Estimated by a model fitted to DFT

Crystal & Method & Remark & Result \\
\hline
Ce(001) on a MgF₂(101) substrate & ML-predicted r²SCAN+rVV10 & this method failed a lab check: a work of adhesion's change between two substrates & interface separation energy 0.78 J m-2 \\
cubic CoSi(110)/monoclinic Cu₂SnS₃(010) interface & ML-predicted r²SCAN+rVV10 & this method failed a lab check: work of separation & work of separation per unit area 1.6 J m-2 \\
Al(001) on a SrMoO₄(001) substrate & ML-predicted r²SCAN+rVV10 & this method failed a lab check: a work of adhesion's change between two substrates & interface separation energy 0.58 J m-2 \\
hexagonal AuSn(0001)/NaCl-type TbTe(100) interface & ML-predicted r²SCAN+rVV10 & - & work of separation per unit area 1.5 J m-2 \\
cubic Laves phase NdPt₂(111)/thortveitite-type Lu₂Si₂O₇(110) interface & ML-predicted r²SCAN+rVV10 & this method failed a lab check: work of separation & work of separation per unit area 1.57 J m-2 \\
cubic InAs(100)/trigonal Te(10-10) interface & ML-predicted r²SCAN+rVV10 & - & work of separation per unit area 0.6 J m-2 \\
I4/m Hf5Te4(110) on Cmmm BiTi8O7(010) & ML-predicted r²SCAN+rVV10 & - & work of separation per unit area 0.99 J m-2 \\
cubic Ir(111)/cubic LaPd₃(111) interface & ML-predicted r²SCAN+rVV10 & - & work of separation per unit area 3.45 J m-2 \\
P4/mmm NbRu(110) on Fm-3m Rh(100) & ML-predicted r²SCAN+rVV10 & - & work of separation per unit area 6.13 J m-2 \\
orthorhombic LaFeO₃(110)/rhombohedral LaAlO₃(10-11) interface & ML-predicted r²SCAN+rVV10 & - & work of separation per unit area 3.74 J m-2 \\
CsCl-type VTc(111)/rhombohedral Bi₄Te₃(10-14) interface & ML-predicted r²SCAN+rVV10 & this method failed a lab check: work of separation & work of separation per unit area 3.09 J m-2 \\
orthorhombic GeSe(100)/orthorhombic YCuS₂(100) interface & ML-predicted r²SCAN+rVV10 & - & work of separation per unit area 0.32 J m-2 \\
A15 W(100)/monoclinic Pd₇Se₂(001) interface & ML-predicted r²SCAN+rVV10 & - & work of separation per unit area 4.1 J m-2 \\
orthorhombic Y₃Ge₄(001)/rhombohedral RbHoO₂(10-11) interface & ML-predicted r²SCAN+rVV10 & this method failed a lab check: work of separation & work of separation per unit area 1.12 J m-2 \\
hexagonal perovskite Ba₅Ta₄O₁₅(0001)/trigonal BaZnO₂(0001) interface & ML-predicted r²SCAN+rVV10 & - & work of separation per unit area 1.22 J m-2 \\
cubic LaSb(100)/hexagonal MoS₂(0001) interface & ML-predicted r²SCAN+rVV10 & this method failed a lab check: work of separation & work of separation per unit area 0.42 J m-2 \\
Pm-3m NbO(100) on F-43m CdS(100) & ML-predicted r²SCAN+rVV10 & this method failed a lab check: work of separation & work of separation per unit area 2.43 J m-2 \\
tetragonal Hf₂Ge(112)/trigonal BaMg₂Sb₂(0001) interface & ML-predicted r²SCAN+rVV10 & this method failed a lab check: work of separation & work of separation per unit area 1.58 J m-2 \\
hexagonal Zr(0001)/rhombohedral PdCoO₂(0001) interface & ML-predicted r²SCAN+rVV10 & - & work of separation per unit area 6.15 J m-2 \\
P6/mmm LaCu2(10-11) on P63/mmc BN(0001) & ML-predicted r²SCAN+rVV10 & this method failed a lab check: work of separation & work of separation per unit area 0.39 J m-2 \\
TiSi₂(001) (Cmcm)/NaCl-type NaH(100) interface & ML-predicted r²SCAN+rVV10 & this method failed a lab check: work of separation & work of separation per unit area 0.78 J m-2 \\
orthorhombic LaRh(010)/chalcopyrite AgInTe₂(001) interface & ML-predicted r²SCAN+rVV10 & this method failed a lab check: work of separation & work of separation per unit area 1.92 J m-2 \\
cubic Laves phase ZrW₂(110)/monoclinic NbTe₂(10-1) interface & ML-predicted r²SCAN+rVV10 & - & work of separation per unit area 2.25 J m-2 \\
cubic AlSb(110)/orthorhombic PdSe₂(001) interface & ML-predicted r²SCAN+rVV10 & - & work of separation per unit area 0.26 J m-2 \\
α-Al(111)/monoclinic Al₂Ge₂O₇(100) interface & ML-predicted r²SCAN+rVV10 & this method failed a lab check: work of separation & work of separation per unit area 1.59 J m-2 \\
tetragonal MoSi₂(001)/hexagonal MgB₂(0001) interface & ML-predicted r²SCAN+rVV10 & - & work of separation per unit area 3.62 J m-2 \\
P4/mmm FePt(101) on I-42m Cu2HgGeS4(001) & ML-predicted r²SCAN+rVV10 & this method failed a lab check: work of separation & work of separation per unit area 1.72 J m-2 \\
P63/mmc Hf(0001) on Fm-3m Rb2Se(110) & ML-predicted r²SCAN+rVV10 & this method failed a lab check: work of separation & work of separation per unit area 0.99 J m-2 \\
W(110) on a corundum-type Ga₂O₃(11−20) substrate & ML-predicted r²SCAN+rVV10 & this method failed a lab check: a work of adhesion's change between two substrates & interface separation energy 2.59 J m-2 \\
Fe(110) on a LaInO₃(100) substrate & ML-predicted r²SCAN+rVV10 & this method failed a lab check: a work of adhesion's change between two substrates & interface separation energy 2.08 J m-2 \\
β-MoTe₂(001)/α-W(100) interface & ML-predicted r²SCAN+rVV10 & - & work of separation per unit area 2.15 J m-2 \\
orthorhombic Cu₂GeTe₃(101)/monoclinic TaSe₃(001) interface & ML-predicted r²SCAN+rVV10 & - & work of separation per unit area 0.52 J m-2 \\